Zr3Ga/a-Al2O3, with 7 O/nm² at the interface / ML-r²SCAN (remark: a learned potential made the glass; this method failed a lab check) / effective work function: 3.67 eV
crystalline IrPd/a-Al2O3, with 2 O/nm² at the interface / ML-r²SCAN (remark: a learned potential made the glass; this method failed a lab check) / effective work function: 5.64 eV
crystalline NbN/a-SiO2 / ML-r²SCAN (remark: a learned potential made the glass; this method failed a lab check) / effective work function: 3.53 eV
Au3Ba/a-Al2O3 / ML-r²SCAN (remark: a learned potential made the glass; this method failed a lab check) / effective work function: 3.46 eV
crystalline ReZr/a-HfO2, with 4.5 O/nm² at the interface / ML-r²SCAN (remark: a learned potential made the glass; this method failed a lab check) / effective work function: 3.66 eV
CaIr on amorphous SiO2 / ML-r²SCAN (remark: a learned potential made the glass; this method failed a lab check) / effective work function: 3.03 eV
W3Au/a-ZrO2 / ML-r²SCAN (remark: a learned potential made the glass; this method failed a lab check) / effective work function: 4.24 eV
WRh/a-HfO2 / ML-r²SCAN (remark: a learned potential made the glass; this method failed a lab check) / effective work function: 4.25 eV
Zn3Os/a-HfO2 / ML-r²SCAN (remark: a learned potential made the glass; this method failed a lab check) / effective work function: 3.75 eV
crystalline Hf3Pb/a-HfO2 / ML-r²SCAN (remark: a learned potential made the glass; this method failed a lab check) / effective work function: 3.53 eV
largely disordered Pb3Ti/a-HfO2 / ML-r²SCAN (remark: a learned potential made the glass; this method failed a lab check) / effective work function: 3.83 eV
Ca3Ba on amorphous HfO2 / ML-r²SCAN (remark: a learned potential made the glass; this method failed a lab check) / effective work function: 3.22 eV
CdPt on amorphous Al2O3 with 7 O/nm² between them / ML-r²SCAN (remark: a learned potential made the glass; this method failed a lab check) / effective work function: 5.79 eV
CaOs on amorphous HfO2 / ML-r²SCAN (remark: a learned potential made the glass; this method failed a lab check) / effective work function: 3.30 eV
crystalline W3AlC4/a-SiO2 / ML-r²SCAN (remark: a learned potential made the glass; this method failed a lab check) / effective work function: 4.14 eV
Hf3Lu/a-HfSiO4 / ML-r²SCAN (remark: a learned potential made the glass; this method failed a lab check) / effective work function: 3.78 eV
crystalline HfTa on amorphous Al2O3 with 7 O/nm² between them / ML-r²SCAN (remark: a learned potential made the glass; this method failed a lab check) / effective work function: 3.51 eV
CdW/a-ZrO2 / ML-r²SCAN (remark: a learned potential made the glass; this method failed a lab check) / effective work function: 3.91 eV
Mg3Hf/a-HfSiO4 / ML-r²SCAN (remark: a learned potential made the glass; this method failed a lab check) / effective work function: 3.66 eV
crystalline Ti3Cd/a-ZrO2, with 7 O/nm² at the interface / ML-r²SCAN (remark: a learned potential made the glass; this method failed a lab check) / effective work function: 3.61 eV
AlCr/a-SiO2 / ML-r²SCAN (remark: a learned potential made the glass; this method failed a lab check) / effective work function: 3.89 eV
Ag3Pt/a-Al2O3 / ML-r²SCAN (remark: a learned potential made the glass; this method failed a lab check) / effective work function: 4.34 eV
crystalline Ti3MoN4/a-HfSiO4 / ML-r²SCAN (remark: a learned potential made the glass; this method failed a lab check) / effective work function: 4.00 eV